Machine-learning estimates, not calculations

Formula	Theory	Remark	Separation work [J/m2]
cubic ScPt3(111)/orthorhombic SrZnO2(001)	ML-r2SCAN+rVV10	this method failed a lab check: work of separation	2
tetragonal ZnSnAs2(100)/cubic BaSnO3(100)	ML-r2SCAN+rVV10	-	1.3